H at an interstitial site (H_i) in Ag2TlNa3O6 in C2/m was studied in an ML model of the study of a defect (r2SCAN+rVV10, against HSE06's band edges, with one trapped carrier's self-interaction removed) (remark: further charges may be stable), where its defect's formation energy in mid-gap, under the growth that favours it equals 0.27 eV.
Y at an interstitial site (Y_i) in TiSi2O6 in C2/c was studied in an ML model of the study of a defect (r2SCAN, against HSE06's band edges) (remark: further charges may be stable), where its defect's formation energy in mid-gap, under the growth that favours it equals -0.37 eV.
Within ML-r2SCAN with HSE06 band edges, F on the O site (F_O) in WLu6O12 in R-3 (in the growth limit that most favours this defect) (remark: further charges may be stable) is found to have a formation energy with Fermi level in mid gap of -0.66 eV.
Within an ML model of the study of a defect (r2SCAN+rVV10, against HSE06's band edges), H at an interstitial site (H_i) in SnGe7Te8 in R3m (remark: further charges may be stable) is found to have a defect's formation energy in mid-gap, under the growth that favours it of 1.55 eV.
Within an ML model of the study of a defect (r2SCAN+rVV10, against HSE06's band edges), Li at an interstitial site (Li_i) in Sb8Se9S3 in P-1 (remark: further charges may be stable) is found to have a defect's formation energy in mid-gap, under the growth that favours it of 0.38 eV.
Within ML-r2SCAN with HSE06 band edges, Si on the N site (Si_N) in MgB9N in R-3m (in the growth limit that most favours this defect) (remark: further charges may be stable) is found to have a formation energy with Fermi level in mid gap of 4.02 eV.
Antisite Cd on the Zn sublattice (Cd_Zn) in CdZn3Se4 in P-43m (in the growth limit that most favours this defect) was studied in ML-r2SCAN with HSE06 band edges (remark: further charges may be stable), where its formation energy with Fermi level in mid gap equals 0.03 eV.
Within an ML model of the study of a defect (r2SCAN, against HSE06's band edges), H at an interstitial site (H_i) in ZnCd3Te4 in I-42m (remark: further charges may be stable) is found to have a defect's formation energy in mid-gap, under the growth that favours it of 1.98 eV.